Approximate values: calculated results with some random noise added.

Evaluating the ΔE (interstitial in Si bulk minus main interface site) for Cu_i at the Si/Si₀.₇₅Ge₀.₂₅(001) heterointerface (impurity sheet density 1.66×10¹⁴ cm⁻²) (remark: the alloy is an ordered stand-in) with approximate r2SCAN gives about 0.0 eV.
Using approximate HSE06, we find that the energy with respect to the main interfacial site when replacing Ge in the germanium interior for a substitutional P impurity (Ge or Si site) at the Ge-on-Si(001) interface (impurity sheet density 1.69×10¹⁴ cm⁻²) is 0.37 eV.
For scandium sitting on aluminum or gallium sites where the AlN layer meets the underlying GaN(0001) (impurity sheet density 2.85×10¹⁴ cm⁻²), the ΔE (substituting for Al in bulk AlN, relative to the main interface site) at the approximate HSE06 level of theory is about -0.01 eV.
The value we adopt for the approximate r2SCAN E_rel of the interface interstitial vs. the main interface site of Cu_i at the Si/Si₀.₇₅Ge₀.₂₅(001) heterointerface (impurity sheet density 1.66×10¹⁴ cm⁻²) (remark: the alloy is an ordered stand-in) is -0.03 eV.
Property: energy with respect to the main interfacial site when replacing Si in the silicon interior; system: Te in place of Ge or Si at the interface of Ge on Si(001) (1.69×10¹⁴ per cm²); approximate r2SCAN value: 0.0 eV.
Approximate r2SCAN | interstitial Na at the Ge/Si(001) interface (impurity sheet density 1.69×10¹⁴ cm⁻²) | ΔE (interstitial in Si bulk minus main interface site) | about 0.28 eV
